* Y2Hf7As7AuSe8 (Immm): ML-r2SCAN meta-GGA cohesive energy per atom 5.18 eV per atom
* Ga4La (I4/mmm, no. 139): ML-r2SCAN meta-GGA cohesive energy per atom 3.60 eV per atom